Output of a DFT surrogate for known or invented materials (not simulated directly)

With ML-HSE06 with spin–orbit coupling, we obtain for the In0.125Al0.875As0.0625Sb0.9375/Al0.5625Ga0.4375As0.0625Sb0.9375 heterojunction, strained to InP (001) (remark: this method failed a lab check) a CBO (Al0.5625Ga0.4375As0.0625Sb0.9375 relative to In0.125Al0.875As0.0625Sb0.9375) of 0.07 eV.

Calculations on the AlAs1−xSbx (x = 0.5625)/InxAl1−xP (x = 0.75) heterojunction, strained to GaAs0.1875Sb0.8125 (001) with ML-HSE06 with spin–orbit coupling (remark: this method failed a lab check) yield a CBO (In0.75Al0.25P relative to AlAs0.4375Sb0.5625) of -0.36 eV.

Calculations on the In0.4375Ga0.5625As0.5625P0.4375/ZnxMg1−xSe (x = 0.9375) heterojunction, strained to GaAs (110) with ML-HSE06 with spin–orbit coupling (remark: this method failed a lab check) yield a CBO (Zn0.9375Mg0.0625Se relative to In0.4375Ga0.5625As0.5625P0.4375) of 0.16 eV.

With ML-HSE06 with spin–orbit coupling, we obtain for the CdS1−xTex (x = 0.1875)/InP heterojunction, strained to Al0.0625Ga0.9375As (001) (remark: this method failed a lab check) a CBO (InP relative to CdS0.8125Te0.1875) of 0.33 eV.